In place of calculations or measurements, all entries below give a machine-learned model's estimate of what the named method would yield. Some random noise has been added.

Property: E_b for neutral pair from neutral constituents (positive if bound); system: Ni on Ge's site next to interstitial N in diamond-cubic Ge (Fd-3m); ML-predicted DFT-HSE06 value: about 1.33 eV.
The predicted stepwise interstitial binding energy for the complex formed when interstitial Zr joins a vacancy whose nearest neighbours include two Al in germanium (remark: all defects neutral), using ML-predicted DFT-HSE06, is 2.02 eV.
The entry for the Sn–As complex (Sn_Ge–As_Si) in zinc blende Si0.5Ge0.5 (an ordered alloy) records the ML-predicted DFT-HSE06 binding energy of the complex (neutral defects, positive means attraction) as about 0.66 eV.
Q: What is the ML-predicted DFT-HSE06 incremental binding energy (separate cluster and interstitial minus the combined complex, all neutral) for a single S interstitial trapped by the TeV cluster in diamond cubic Si (Fd-3m)? A: about 4.63 eV.
